Learned estimates of DFT results for possibly hypothetical materials (not calculations):

With ML-r2SCAN+rVV10, we obtain for K₂LiInBi₂ (Ibam) a hole effective mass mh* of 0.52 m0.
Calculations on Ca₆Cu₆Ag₃SbTe₁₂ (R3m) with ML-DFT (r2SCAN) yield a hole effective mass mh* of 0.54 m0.
Calculations on C₁₀H₈Cl₂O₃ (P1) with ML-r2SCAN+rVV10 yield a hole effective mass mh* of 8.2 m0.
Calculations on SmCrTeO₆ (P-31c) with ML-r2SCAN+U yield a hole effective mass mh* of 7.6 m0.
Calculations on BaHo₂PdO₅ (Pnma) with ML-DFT (r2SCAN) yield a hole effective mass mh* of 5.5 m0.
Calculations on Na10Dy2Te2N2O11 (P212121) with ML-DFT (r2SCAN) yield a hole effective mass mh* of 21.5 m0.
Calculations on Ac₃Tc₂O₁₀ (C2/m) with ML-DFT (r2SCAN) yield a hole effective mass mh* of 8.8 m0.
Calculations on Ba₄Sn₃S₁₀ (Fmm2) with ML-DFT (r2SCAN) yield a hole effective mass mh* of 2.38 m0.